Surrogate-model predictions

With ML-HSE06, we obtain for a nearest-neighbor pair of interstitial Ni and Ti in place of one Hf atom in monoclinic HfO2 a fixed-charge binding energy (q = -2) of 0.66 eV.

With ML-predicted HSE06, we obtain for the 1NN complex of one K atom in an interstitial position with Mg at a site normally held by Al in wurtzite AlN (space group P63mc) a defect-pair binding energy for Mg_Al(0) + K_i(+1) → Mg_Al–K_i(+1) of 0.38 eV.